Output of a DFT surrogate for known or invented materials (not simulated directly):

ML-r²SCAN+rVV10 predicts that Th2ReSn3(11-20) (space group P63/mmc, no. 194) has an E_vac − EF of 3.99 eV.
ML-DFT-r2SCAN predicts that a pair of Mg_Ru and Ru_Mg antisite defects in Mg3Ru2O7 (space group Cmc21, no. 36) (charge: 0) has a ΔE for site exchange of a nearby atom pair of 0.72 eV.
ML-DFT-r2SCAN predicts that BiAg2Zn2 (space group P4/nmm, no. 129) has an ωp of 5.98 eV.
ML-DFT-r2SCAN predicts that MgTaSbO6 (space group P63, no. 173) has a shear elastic modulus of 82 GPa.
ML-r²SCAN with HSE06 band edges gives Ti3Rh5 on Ga2AsSb(001) (remark: this method failed a lab check) an electron injection barrier of 0.14 eV.
ML-DFT-r2SCAN gives Ca5Se5S8O12 (space group Pm, no. 6) (evaluated at temperature T = 300 K) a κ_lat without phonon-isotope scattering of 0.78 W/m-K.
ML-DFT-r2SCAN gives NiInGaO4 (space group Imma, no. 74) an E_f of -1.76 eV atom⁻¹.
ML-DFT-PBEsol predicts that BaMgCdSb2 (space group C2/m, no. 12) has a shear elastic modulus of 19.7 GPa.
ML-r²SCAN with HSE06 band edges predicts that the CoGa/GaN(0001) interface (remark: this method failed a lab check) has an electron injection barrier of 0.97 eV.
ML-r²SCAN+rVV10 predicts that two-layer La2PI2 (remark: this method failed a lab check) has a W_sep of 0.207 J m-2.
ML-DFT-HSE06 predicts that AuGaCl4 (space group P-42c) has an electronic part of the relative permittivity (εel) of 2.92.
ML-HSE06 + spin-orbit coupling predicts that the GaAs–In0.875Al0.125As0.8125P0.1875 heterointerface, strained to In0.125Al0.875Sb (001) (remark: this method failed a lab check) has a conduction band lineup (In0.875Al0.125As0.8125P0.1875 measured from GaAs) of 0.15 eV.
ML-DFT-r2SCAN predicts that Cs7(CN)Br6 (space group P1) has an ε_elec from r2SCAN of 2.56.
ML-r²SCAN+U predicts that La4GeHf3O12 (space group P-1, no. 2) has a shear elastic modulus of 65 GPa.
ML-r²SCAN+rVV10 predicts that monolayer PtSe2 on Au(110) has an unrelaxed W_sep of 0.95 J m-2.
ML-r²SCAN on a learned potential's paths gives Sn interstitial migration in ordered Sn0.75Si0.25 (space group P-4m2, no. 115) (path: the easiest) a migration barrier of 0.37 eV.
ML-r²SCAN+rVV10 predicts that CuInI3Br (space group P1, no. 1) has an effective mass (holes) of 2.10 m₀.
ML-DFT-r2SCAN gives calcium tin oxide (space group R3c, no. 161) an electronic part of the relative permittivity (εel) of 3.88.
ML-RPBE gives InBGa2(010) (space group Cmcm, no. 63) a S adsorption energy (RPBE) of -0.46 eV.
ML-DFT-r2SCAN predicts that Ca2Ni3Sn5 (space group Cmc21, no. 36) has an ωp of 3.36 eV.
ML-DD-RSH-CAM gives the point defect V(O) in La2CaPtO6 (space group P21/c, no. 14) (remark: further charges may be stable) a charge-state transition level (+/0) referenced to the VBM of 1.97 eV.
ML-r²SCAN with HSE06 band edges predicts that the point defect N(O) in Y3ScO6 (space group R-3, no. 148) (remark: further charges may be stable) has a charge-state transition level (+/0) referenced to the VBM of 1.76 eV.
ML-r²SCAN+rVV10 gives strontium yttrium oxide(011) (space group P21/c, no. 14) an ionization potential of 4.99 eV.
ML-HSE06 + spin-orbit coupling gives the In0.375Ga0.625As0.8125Sb0.1875–GaSb0.625As0.375 heterointerface, strained to InP (001) (remark: this method failed a lab check) a valence band lineup (In0.375Ga0.625As0.8125Sb0.1875 measured from GaAs0.375Sb0.625) of -0.29 eV.